monoclinic KVCl6 in C2/c by ML-r2SCAN+rVV10 → total magnetic moment per atom 0.00 μB per atom
triclinic LiPaVO5 in P-1 by ML-r2SCAN+U → gap to the next-higher conduction band 0.1 eV
monoclinic Ca3Pt8Si3 in C2/m by ML-DFT-r2SCAN → total solar absorptance of an opaque surface 41 %
triclinic MnW2O6 in P-1 by ML-r2SCAN+U → Young's modulus E 176 GPa
tetragonal Lu2Mg6Zn2Ag2Se8O29 in P4mm, at 300 K by ML-DFT-r2SCAN → heat-capacity-weighted anharmonic phonon linewidth as a percentage of frequency 3.5
orthorhombic LaHo4S6 in Cmcm by ML-DFT-r2SCAN → 400–700 nm absorption cross section per volume of a sphere in water in the small-particle limit 16 μm²/μm³
orthorhombic La2Cu2Ni in Cmmm by ML-DFT-r2SCAN → mean imaginary part of the interband dielectric function from 800 to 2500 nm 41
triclinic C4H12BLiO12Sr in P1 by ML-DFT-HSE06 → index of refraction 1.52